Estimates, from a fitted model

Recall: the ML-estimated lattice constant c of SnNCl (R-3m) is 20.4 Å.